Surrogate-model predictions

compound; space group; case; functional; result
monoclinic HfO2; -; O-site Te with an adjacent O vacancy in charge state +2; ML-predicted r2SCAN; hopping barrier for long-range diffusion 2.95 eV
ZrO2; P42/nmc; interstitial strontium diffusion, tetragonal, charge +2; surrogate r2SCAN; kinetic barrier to long-range diffusion 1.86 eV
α-quartz SiO2; -; As_O + V_O complex [+1]; ML-HSE06; hopping barrier for long-range diffusion 4.04 eV
SiC; F-43m; migration of interstitial phosphorus, 3C, charge -1; estimated r2SCAN; long-range migration barrier 1.61 eV
Al2O3; R-3c; As atom at an interstitial site with charge +1, corundum; ML-r2SCAN; energy barrier for diffusion (excluding formation) 2.28 eV